Estimates, from a fitted model

For each compound: ML-estimated shear modulus [GPa]; ML-estimated Debye temperature [K]; ML-estimated total thermal conductivity [W/(m K)]; ML-estimated average volume per atom [Å³]; ML-estimated heat of formation [eV/atom]
Al₀.₇₆₈Ga₀.₀₃₂Co₆.₃₂W₀.₈₈, 100, 453, 19.8, 11.56, -0.09
Ti₂VSi₂, 108, 596, 17.5, 14.54, -0.75
BaCdMnTiF₁₀, 25.3, 308, 1.10, 13.79, -3.35
HfAu₁.₉Cu₀.₁, 49.8, 216, 11.3, 17.95, -0.57
TaBrF₈ (space group Pcca), 8.0, 167, 1.03, 15.97, -2.31
Eu2Mn3Cu9Sb7 (space group P-6), 32.2, 225, 8.0, 19.16, -0.32
Rb₀.₅Cs₀.₅F, 11.7, 197, 0.89, 24.4, -2.88
SiBi, 18.4, 169, 10.8, 27.8, 0.04